Neural-network predictions for materials that may not exist (not calculations):

Formula & Method & Remark & Hole barrier from the first layer into the second [eV] \\
\hline
interface of ZnCdSe (Zn fraction 0.875) with InP, coherently strained to (001)-oriented GaAs & ML-HSE06+SOC & this method failed a lab check & -0.51 \\
Zn0.3125Cd0.6875Se/In0.75Ga0.25As0.3125P0.6875 on Zn0.25Cd0.75Se(001) & ML-HSE06+SOC & this method failed a lab check & -0.60 \\
interface of AlAs with Al$_{0.6875}$Ga$_{0.3125}$As$_{0.6875}$Sb$_{0.3125}$, coherently strained to (001)-oriented GaAs & ML-HSE06+SOC & this method failed a lab check & -0.78 \\
interface of MgSSe (Se fraction 0.8125) with Zn$_{0.4375}$Cd$_{0.5625}$Se$_{0.1875}$Te$_{0.8125}$, coherently strained to (001)-oriented ZnTe & ML-HSE06+SOC & this method failed a lab check & -1.65 \\
Al0.125Ga0.875As0.5Sb0.5/In0.625Ga0.375P on InP(001) & ML-HSE06+SOC & this method failed a lab check & 0.62 \\
interface of InAlP (In fraction 0.0625) with In$_{0.1875}$Al$_{0.5}$Ga$_{0.3125}$As$_{0.4375}$P$_{0.5625}$, coherently strained to (001)-oriented GaAs & ML-HSE06+SOC & this method failed a lab check & -0.37 \\
interface of Ge with AlPSb (Sb fraction 0.5625), coherently strained to (001)-oriented In$_{0.5}$Ga$_{0.5}$P & ML-HSE06+SOC & this method failed a lab check & 0.53 \\
interface of AlAsP (P fraction 0.3125) with GaAsSb (Sb fraction 0.4375), coherently strained to (001)-oriented GaAs & ML-HSE06+SOC & this method failed a lab check & -1.31 \\
interface of InAs with InGaAs (In fraction 0.25), coherently strained to (001)-oriented GaAs & ML-HSE06+SOC & this method failed a lab check & 0.25 \\
interface of ZnMgSe (Zn fraction 0.1875) with InAlAs (In fraction 0.6875), coherently strained to (001)-oriented InP & ML-HSE06+SOC & this method failed a lab check & -1.55 \\
interface of MgTe with AlSb, coherently strained to (001)-oriented Zn$_{0.125}$Cd$_{0.875}$Se & ML-HSE06+SOC & this method failed a lab check & -1.19 \\
interface of GaAsSb (Sb fraction 0.0625) with SiGe (Ge fraction 0.125), coherently strained to (001)-oriented Si$_{0.25}$Ge$_{0.75}$ & ML-HSE06+SOC & this method failed a lab check & 0.21 \\
In0.1875Al0.125Ga0.6875As0.875Sb0.125/Al0.3125Ga0.6875As0.1875P0.8125 on GaAs(001) & ML-HSE06+SOC & this method failed a lab check & 0.64 \\
ZnS0.3125Te0.6875/GaAs0.75Sb0.25 on In0.75Al0.25As(001) & ML-HSE06+SOC & this method failed a lab check & -0.59 \\
interface of InGaP (In fraction 0.6875) with In$_{0.6875}$Al$_{0.3125}$As$_{0.6875}$P$_{0.3125}$, coherently strained to (110)-oriented InP & ML-HSE06+SOC & this method failed a lab check & -0.09 \\
In0.4375Ga0.5625As0.1875P0.8125/AlAs0.625P0.0625Sb0.3125 on GaAs(001) & ML-HSE06+SOC & this method failed a lab check & -0.40 \\
ZnS0.1875Te0.8125/In0.125Al0.625Ga0.25As0.4375Sb0.5625 on InP(001) & ML-HSE06+SOC & this method failed a lab check & -0.40 \\
interface of AlGaN (Al fraction 0.375) with InAlN (In fraction 0.0625), coherently strained to (10$\bar{1}$0)-oriented GaN & ML-HSE06+SOC & this method failed a lab check & 0.32 \\
interface of Zn$_{0.1875}$Cd$_{0.8125}$S$_{0.625}$Se$_{0.375}$ with HgZnSe (Hg fraction 0.375), coherently strained to (001)-oriented AlAs & ML-HSE06+SOC & this method failed a lab check & -0.55 \\
interface of InGaSb (In fraction 0.5) with InAlSb (In fraction 0.125), coherently strained to (001)-oriented InAs & ML-HSE06+SOC & this method failed a lab check & 0.49 \\
GaP0.375Sb0.625/GaP on Al0.0625Ga0.9375As(001) & ML-HSE06+SOC & this method failed a lab check & 0.93 \\
interface of InGaP (In fraction 0.8125) with InAlAs (In fraction 0.4375), coherently strained to (001)-oriented InP & ML-HSE06+SOC & this method failed a lab check & -0.10 \\
interface of InGaAs (In fraction 0.5) with InAlAs (In fraction 0.25), coherently strained to (001)-oriented GaP$_{0.5625}$Sb$_{0.4375}$ & ML-HSE06+SOC & this method failed a lab check & 0.48 \\
interface of AlGaN (Al fraction 0.75) with InGaN (In fraction 0.0625), coherently strained to (0001)-oriented AlN & ML-HSE06+SOC & this method failed a lab check & -0.84 \\
In0.375Ga0.625As0.0625Sb0.9375/In0.4375Al0.5625As0.125Sb0.875 on InP(001) & ML-HSE06+SOC & this method failed a lab check & 0.30 \\
interface of SiGe (Ge fraction 0.96875) with SiGe (Ge fraction 0.8125), coherently strained to (110)-oriented Al$_{0.375}$Ga$_{0.625}$P & ML-HSE06+SOC & this method failed a lab check & 0.17 \\
GaAs0.6875Sb0.3125/In0.5Ga0.5As0.875P0.125 on Hg0.0625Cd0.9375S(001) & ML-HSE06+SOC & this method failed a lab check & 0.36 \\
interface of In$_{0.25}$Al$_{0.125}$Ga$_{0.625}$As with In$_{0.1875}$Al$_{0.6875}$Ga$_{0.125}$P, coherently strained to (001)-oriented InP & ML-HSE06+SOC & this method failed a lab check & 0.51 \\
interface of Ge with GaAsP (P fraction 0.4375), coherently strained to (001)-oriented Si$_{0.875}$Ge$_{0.125}$ & ML-HSE06+SOC & this method failed a lab check & 0.84 \\
In0.75Al0.0625Ga0.1875P/Hg0.375Zn0.3125Cd0.3125S on GaAs(001) & ML-HSE06+SOC & this method failed a lab check & 0.62 \\
interface of AlAsP (P fraction 0.625) with In$_{0.4375}$Al$_{0.4375}$Ga$_{0.125}$As, coherently strained to (001)-oriented InP & ML-HSE06+SOC & this method failed a lab check & -0.28 \\
interface of Al$_{0.5}$Ga$_{0.5}$As$_{0.75}$P$_{0.25}$ with GaAs, coherently strained to (001)-oriented Al$_{0.375}$Ga$_{0.625}$P & ML-HSE06+SOC & this method failed a lab check & -0.45 \\